Machine-learning estimates, not calculations

We ran surrogate hybrid DFT (HSE06) on Na on the Ga site adjacent to interstitial vanadium in cubic AsGa and found that its binding energy (positive if they attract) (between neutral defects) is 2.8 eV. When a vacant C site paired with one Cr atom in place of a host Si atom at nearest-neighbour distance in 4H-SiC is calculated with ML-predicted HSE06, the binding energy for Cr_Si(-1) + v_C(-1) → Cr_Si–v_C(-2) is 3.06 eV. We ran estimated HSE06 on the Fe_Al-Co_i pair in α-Al2O3 and found that its reaction energy gain for Fe_Al(-2) + Co_i(-1) → Fe_Al–Co_i(-3) is 0.76 eV. When silver at a gallium site next to interstitial hydrogen in wurtzite GaN [P63mc] is calculated with ML-estimated HSE06, the energy released by the reaction Ag_Ga(-2) + H_i(+1) → Ag_Ga–H_i(-1) is 2.08 eV. We ran surrogate HSE06 on the Fe_Zn-Sn_Zn complex in wurtzite ZnO and found that its pair binding energy for a Fermi level at the conduction band's bottom is 0.17 eV. When a vanadium interstitial paired with aluminum at the tungsten position in 2H-WSe$_{2}$ is calculated with estimated HSE06, the E$_{b}$ (isolated defects minus complex) for neutral defects is 3.5 eV. When an extra, interstitial C atom beside substitutional Ta on the Ti sublattice in rutile TiO2 is calculated with surrogate HSE06, the binding energy for E_F pinned at mid-gap is 0 eV. We ran ML-estimated HSE06 on a K atom occupying an In site beside a Cd atom occupying an In site in zinc-blende InP and found that its binding energy associated with Cd_In(-1) + K_In(+2) → Cd_In–K_In(+1) is 0.71 eV. When the nearest-neighbour pair of Na substituting for Ga and Ca on the Zn sublattice in InGaZnO4 [P2/m] (an ordered alloy) is calculated with ML-HSE06, the binding energy evaluated at the valence band's top is 0.21 eV. When the nearest-neighbour configuration of the Co_i defect and an interstitial Be atom in 2H-AlN is calculated with ML-estimated HSE06, the binding energy for all-neutral constituents is 0.75 eV. We ran ML-estimated HSE06 on indium on the germanium site next to tellurium at a germanium site in diamond-cubic Ge [Fd-3m] and found that its E_B (neutral) is 1.63 eV. When Se on the O site next to an O interstitial in β-Ga2O3 is calculated with ML-HSE06, the binding energy for Se_O(0) + O_i(-2) → Se_O–O_i(-2) is 0.43 eV. We ran surrogate HSE06 on Br at a P site next to an In_Ga substitution in zinc-blende GaP and found that its binding energy (positive if they attract) (Br_P(+2) + In_Ga(0) → Br_P–In_Ga(+2)) is 0.08 eV. We ran ML-estimated HSE06 on Ag on the Ti site next to a Cu_i interstitial in tetragonal SrTiO3 [I4/mcm] and found that its binding energy of the -1 complex is 0.69 eV. When the first-neighbour pair formed by the Fe_i defect and the C_O substitutional defect in monoclinic HfO2 [P21/c] is calculated with surrogate HSE06, the binding energy (positive if they attract) (C_O(+3) + Fe_i(+1) → C_O–Fe_i(+4)) is 0.34 eV. When C on the O site next to a N atom at an interstitial site in hafnon, HfSiO4 is calculated with ML-estimated HSE06, the pair binding energy at total charge 0 is 3.57 eV. When Ga on O's site next to interstitial F in hexagonal La2O3 is calculated with surrogate HSE06, the binding energy (positive if they attract) (Ga_O(+5) + F_i(-1) → Ga_O–F_i(+4)) is 1.56 eV. When P on the Al sublattice immediately neighbouring Ga occupying one Al site in rhombohedral LaAlO3 is calculated with ML-predicted HSE06, the equilibrium binding energy at the conduction band's bottom is 0.07 eV. When P at an O site paired with a vacant O site in rock-salt MgO is calculated with ML-estimated HSE06, the E_B (neutral) is 1.93 eV. We ran ML-predicted HSE06 on Li in place of one Ge atom beside F on the O site in quartz-type GeO2 and found that its binding energy evaluated at the conduction band's bottom is 1.26 eV. When Ba on Si's site next to Ga on Si's site in α-quartz SiO2 is calculated with ML-estimated HSE06, the neutral complex dissociation energy is 1.96 eV. When N replacing an O atom beside substitutional La on the Ce sublattice in ceria (CeO2) [Fm-3m] is calculated with estimated HSE06, the pair binding energy (La_Ce(-1) + N_O(+3) → La_Ce–N_O(+2)) is 0.85 eV. When B on Sn's site next to K on Sn's site in alpha-SnO is calculated with surrogate HSE06, the binding energy (positive if they attract) (B_Sn(+1) + K_Sn(-1) → B_Sn–K_Sn(0)) is 0.87 eV. We ran surrogate HSE06 on the N interstitial in the first coordination shell of Si at a site normally held by S in bulk 2H-WS2 and found that its binding energy evaluated at the valence band's top is 1.66 eV.